# Output of a DFT surrogate for known or invented materials (not calculations)

1. Ti<sub>4</sub>Ru<sub>2</sub>RhBi<sub>2</sub> (I4/mmm, #139): ML-DFT (r2SCAN) E<sub>form</sub> -0.49 eV atom⁻¹
2. PSCl (P2<sub>1</sub>2<sub>1</sub>2<sub>1</sub>, #19): ML-r2SCAN+rVV10 K<sub>0</sub> 11.5 GPa
3. Tm<sub>2</sub>Co<sub>3</sub>Al (P6<sub>3</sub>/mmc, #194), (10-11) surface plane: an ML model of the study of adsorption in HSE06+D4 (starting from r2SCAN's structures) energy of adsorption of OH from the D4-corrected HSE06 hybrid functional -2.08 eV
4. Rh(111) in contact with Ga<sub>2</sub>O<sub>3</sub>(100) (β-gallia structure): ML-r2SCAN+rVV10 with HSE06 band edges n-type SBH 0.79 eV
5. ScPd<sub>9</sub>Al<sub>2</sub> (P4/mmm, #123), Sc and Al on each other's sites, charge: 0: ML-DFT (r2SCAN) swap energy ΔE<sub>swap</sub> for two nearby atoms -0.02 eV
6. ordered Hg<sub>0.5</sub>Cd<sub>0.5</sub>Te (P3m1, #156), F<sub>Te</sub>, Δμ at the growth limit of lowest defect ΔH<sub>f</sub>: ML-r2SCAN+rVV10 with HSE06 band edges (remark: further charges may be stable) defect formation energy E^f for a mid-gap Fermi level 1.11 eV
7. DyCrB<sub>4</sub> (Pbam, #55): ML-DFT (r2SCAN) (remark: without LO-TO splitting) highest Γ-point phonon frequency 916 cm^-1
8. Sr<sub>2</sub>AgY<sub>7</sub> (C2/m, #12): ML-hybrid DFT (HSE06) estimated electronic band gap 0.00 eV
9. Nb<sub>2</sub>AlSiRh (Cm, #8), (010) surface plane: ML-DFT (r2SCAN) r²SCAN ΔE<sub>ads</sub>(H) -0.93 eV
10. copper metagermanate (C2/c, #15): ML-DFT (r2SCAN) direction-averaged coefficient of linear thermal expansion (CLTE) at 300 K 8.0 ×10⁻⁶ K⁻¹
11. LaC<sub>2</sub> on a diamond(110) substrate: ML-r2SCAN with HSE06 band edges (remark: this method failed a lab check) n-type SBH 4.09 eV
12. AuAsO<sub>4</sub> (C2/c, #15), C<sub>As</sub>: ML-r2SCAN with HSE06 band edges (remark: further charges may be stable) (0/+) defect level above the top of the valence band 0.59 eV
13. ordered Mg<sub>0.25</sub>Zn<sub>0.75</sub>Se (C2/m, #12): ML-r2SCAN+rVV10 (remark: without LO-TO splitting) highest Γ-point phonon frequency 302 cm^-1
14. Lu-211 (Pnma, #62), (100) surface plane: ML-r2SCAN+rVV10 ionization energy 4.20 eV
15. Be<sub>5</sub>CN<sub>2</sub> (R-3m, #166), N<sub>i</sub>: ML-DD-RSH-CAM (remark: further charges may be stable) (-/0) defect level above the top of the valence band 1.49 eV
16. Yb<sub>2</sub>Sc<sub>3</sub>CrO<sub>11</sub> (Pcca, #54): ML-DFT (r2SCAN) Tr(κ<sub>L</sub>)/3 of the isotopically pure material at 300 K (BTE, r2SCAN functional) 3.08 W/(m·K)